Estimates, from a fitted model

# ML-estimated Debye temperature θ_D [K]; ML-estimated linear coefficient of thermal expansion [10⁻⁶/K]; ML-estimated Young's modulus [GPa]; ML-estimated compression modulus [gigapascals]; ML-estimated formation enthalpy [eV/atom]
ZrSiNi = 510 9.4 260 170 -0.94
As5O2 [C2/c] = 230 17.4 41 24.2 -0.56
CrGaFe0.37Co1.63 [F-43m] = 390 13.4 190 185 -0.16
intermetallic Nb3Rh0.94Au0.06 = 380 7.0 250 222 -0.28
intermetallic SrMg1.05Ga0.95 [P4/nmm] = 260 20.4 49 34.3 -0.32
yttrium titanium iridium oxide (Y7TiIrO8) = 440 9.5 180 145 -3.14
SePt = 190 6.7 72 104 -0.32
lanthanum platinum silicide (LaPt1.35Si0.65) [I41md] = 210 10.5 100 127 -1.15
intermetallic V0.12Ta0.88 = 250 7.2 170 193 -0.01
LaErSeSO = 260 10.4 100 82 -3.00
Mg(MnIn)6 = 280 19.3 100 72 -0.06
intermetallic Al3Sc0.89Y0.11 = 580 15.5 160 87 -0.47
hafnium silicide (Hf4Si3) [Cmcm] = 360 8.9 240 151 -0.87
bismuth rhodium carbide (BiRh2C2) = 260 9.7 130 131 0.12
Ga2Pd = 250 13.4 74 112 -0.51
Sc0.6Lu0.4AuSn = 280 11.7 120 97 -0.85